At the ML-r²SCAN level, melt-quenched amorphous Zr₀.₇₅Ta₀.₁₁Hf₀.₀₇Si₀.₀₇O₂.₀₆ (remark: a learned potential made the glass) shows a DC dielectric constant of 21.4.
According to ML-r²SCAN, amorphous B43Sn32Si25 oxide (remark: a learned potential made the glass) has a DC dielectric constant of 6.60.
At the ML-r²SCAN level, melt-quenched amorphous silicon aluminum strontium oxynitride (Al/(Si+Al+Sr) = 0.41, Sr/(Si+Al+Sr) = 0.09, N/(N+O) = 0.5) (remark: a learned potential made the glass) shows a DC dielectric constant of 8.8.
According to ML-r²SCAN, amorphous P65Al29N6 oxide (remark: a learned potential made the glass) has a DC dielectric constant of 4.66.